amorphous Si12S88 by an ML model of a learned potential -> mass density 1.86 g/cm^3